Estimated by a model fitted to DFT

Ti$_{6}$O (0001)/TiN (100) interface
functional: ML-predicted r2SCAN+rVV10
interface separation energy: 3.11 J m-2

Pm-3m MgPd(110) on P-4m2 InGaSb2(100) [zincblende (110)]
functional: ML-predicted r2SCAN+rVV10
remark: this method failed a lab check: work of separation
interface separation energy: 1.46 J m-2